Machine-learning estimates, not calculations

formula  symmetry  system  functional  remark  result
alpha-quartz SiO2  P3221  Nb on Si's site next to interstitial O  estimated hybrid DFT (HSE06)  -  binding energy Eb (energy cost of separating the pair) for (Nb_Si–O_i)[+] formed from Nb_Si[+] + O_i[0] 0.56 eV
zinc-blende AlAs  F-43m, #216  fluorine interstitial defect adjacent to a manganese interstitial defect  estimated hybrid DFT (HSE06)  shallow levels aren't counted  E(+/0) - E_VBM 0.85 eV
molybdenite (MoS2)  P6_3/mmc, #194  aluminum-on-molybdenum substitution adjacent to a fluorine interstitial defect  ML-predicted hybrid DFT (HSE06)  -  binding energy Eb (energy cost of separating the pair) for (Al_Mo–F_i)[3−] formed from Al_Mo[2−] + F_i[−] -0.52 eV
baddeleyite-type HfO2  -  calcium-on-hafnium substitution adjacent to an iron-on-hafnium substitution  estimated hybrid DFT (HSE06)  -  binding energy Eb (energy cost of separating the pair) for (Ca_Hf–Fe_Hf)[3−] formed from Ca_Hf[2−] + Fe_Hf[−] -0.24 eV
wurtzite ZnO  -  gallium-on-oxygen substitution adjacent to a sodium-on-zinc substitution  ML-estimated hybrid DFT (HSE06)  -  binding energy Eb (energy cost of separating the pair) for (Ga_O–Na_Zn)[3+] formed from Ga_O[3+] + Na_Zn[−] + h⁺ 2.89 eV
monoclinic Ga2O3  -  rhenium-on-gallium substitution adjacent to a tellurium-on-oxygen substitution  estimated hybrid DFT (HSE06)  -  binding energy Eb (energy cost of separating the pair) for Fermi level in the middle of the gap 0.15 eV
diamond-cubic Ge  Fd-3m, #227  substitutional aluminum atom adjacent to a substitutional lutetium atom  ML-predicted hybrid DFT (HSE06)  shallow levels aren't counted  E_CBM - E(0/2−) 0.1 eV
4H-SiC  -  beryllium-on-silicon substitution adjacent to a bromine-on-silicon substitution  ML-estimated hybrid DFT (HSE06)  -  binding energy Eb (energy cost of separating the pair) for (Be_Si–Br_Si)[0] formed from Be_Si[−] + Br_Si[+] 1.93 eV
corundum Al2O3  R-3c, #167  Pt_i diffusion, charge state +1  surrogate hybrid DFT (HSE06)  -  migration barrier 1.77 eV
wurtzite GaN  -  cadmium-on-gallium substitution adjacent to a lutetium-on-gallium substitution  ML-hybrid DFT (HSE06)  -  binding energy Eb (energy cost of separating the pair) for (Cd_Ga–Lu_Ga)[−] formed from Cd_Ga[−] + Lu_Ga[0] 0.02 eV
w-AlN  -  germanium-on-aluminum substitution adjacent to a tantalum-on-aluminum substitution  surrogate hybrid DFT (HSE06)  -  binding energy Eb (energy cost of separating the pair) for (Ge_Al–Ta_Al)[3+] formed from Ge_Al[+] + Ta_Al[2+] -1.07 eV
cassiterite (SnO2)  -  magnesium-on-tin substitution adjacent to a carbon interstitial defect  ML-estimated hybrid DFT (HSE06)  -  binding energy Eb (energy cost of separating the pair) for (Mg_Sn–C_i)[2+] formed from Mg_Sn[2−] + C_i[4+] 4.93 eV
baddeleyite (ZrO2)  -  boron-on-zirconium substitution adjacent to an antimony-on-zirconium substitution  ML-hybrid DFT (HSE06)  -  binding energy Eb (energy cost of separating the pair) for (B_Zr–Sb_Zr)[2−] formed from B_Zr[−] + Sb_Zr[−] 0.4 eV
hafnium zirconium oxide HfZrO4  Pc, #7  magnesium-on-hafnium substitution adjacent to a lithium interstitial defect, ordered alloy phase  ML-estimated hybrid DFT (HSE06)  -  binding energy Eb (energy cost of separating the pair) for (Mg_Hf–Li_i)[−] formed from Mg_Hf[2−] + Li_i[+] 0.97 eV
wurtzite BeO  -  barium-on-beryllium substitution adjacent to a gallium-on-beryllium substitution  ML-estimated hybrid DFT (HSE06)  -  binding energy Eb (energy cost of separating the pair) for Fermi level at the conduction band minimum -0.51 eV
cubic BAs  F-43m  As on B's site next to Mg on B's site  ML-hybrid DFT (HSE06)  -  binding energy Eb (energy cost of separating the pair) for (As_B–Mg_B)[+] formed from As_B[2+] + Mg_B[−] 0.86 eV
magnesium oxide MgO  Fm-3m, #225  carbon-on-magnesium substitution adjacent to a calcium-on-magnesium substitution  estimated hybrid DFT (HSE06)  -  binding energy Eb (energy cost of separating the pair) for (C_Mg–Ca_Mg)[0] formed from C_Mg[0] + Ca_Mg[0] 0.51 eV
rutile TiO2  P4_2/mnm, #136  Ni_i diffusion, charge state +3  ML-DFT (r2SCAN)  -  migration barrier 0.96 eV
HfSiO4  I41/amd  Y on Si's site next to a vacancy of O  ML-hybrid DFT (HSE06)  -  binding energy Eb (energy cost of separating the pair) for (Y_Si–V_O)[0] formed from Y_Si[−] + V_O[+] 2.2 eV
h-BN  P63/mmc  B on N's site next to La on B's site  ML-estimated hybrid DFT (HSE06)  -  binding energy Eb (energy cost of separating the pair) for (B_N–La_B)[0] formed from B_N[0] + La_B[0] 1.84 eV
InGaZnO4  P2/m  Ta on In's site next to Ta on Zn's site, an ordered alloy  ML-predicted hybrid DFT (HSE06)  shallow levels aren't counted  E(4+/3+) - E_VBM 2.16 eV
sphalerite-type CdTe  -  fluorine-on-tellurium substitution adjacent to a fluorine interstitial defect  surrogate hybrid DFT (HSE06)  -  binding energy Eb (energy cost of separating the pair) for Fermi level at the valence band maximum 0.59 eV
zinc-blende GaSb  F-43m, #216  yttrium–vacancy pair moving on the gallium sublattice, charge state -3  ML-DFT (r2SCAN)  -  migration barrier 2.02 eV
zinc-blende GaP  F-43m, #216  Au_i diffusion, charge state +1  ML-estimated DFT (r2SCAN)  -  migration barrier 0.51 eV
tetragonal SrTiO3  I4/mcm  Be on Sr's site next to a vacancy of Ti  ML-estimated hybrid DFT (HSE06)  shallow levels aren't counted  E_CBM - E(+/0) 2.79 eV
diamond (C)  -  substitutional magnesium atom adjacent to a nickel interstitial defect  ML-estimated hybrid DFT (HSE06)  shallow levels aren't counted  E(+/0) - E_VBM 1.57 eV
rutile GeO2  P4_2/mnm, #136  sulfur–vacancy pair moving on the oxygen sublattice, charge state 0  surrogate DFT (r2SCAN)  -  migration barrier 3.68 eV
fluorite CaF2  -  carbon-on-fluorine substitution adjacent to a hydrogen interstitial defect  estimated hybrid DFT (HSE06)  shallow levels aren't counted  E(0/−) - E_VBM 6.32 eV
YF3  Pnma  Nb migration by the interstitial mechanism, orthorhombic, charge +2  ML-estimated hybrid DFT (HSE06)  -  migration barrier 1.73 eV
zinc-blende ZnSe  F-43m, #216  Pd_i diffusion, charge state +2  ML-estimated DFT (r2SCAN)  -  migration barrier 0.63 eV
zinc-blende SiGe  F-43m  O on Ge's site next to interstitial Ge, an ordered alloy  ML-estimated hybrid DFT (HSE06)  -  binding energy Eb (energy cost of separating the pair) for Fermi level in the middle of the gap 2.82 eV
hexagonal La2O3  P-3m1, #164  aluminum-on-lanthanum substitution adjacent to a sulfur-on-oxygen substitution  ML-predicted hybrid DFT (HSE06)  shallow levels aren't counted  E(2+/0) - E_VBM 2.12 eV